Surrogate-model predictions

R-3m PtTe(0001) deposited on P41212 SiO2(100) by ML-predicted r²SCAN+rVV10 (remark: this method failed a lab check: work of separation) -> work of separation (WoS) 1.1 J/m2
I4/mmm Y2BiO2(103) deposited on Pnma Sn2S3(001) by ML-predicted r²SCAN+rVV10 (remark: this method failed a lab check: work of separation) -> work of separation (WoS) 0.9 J/m2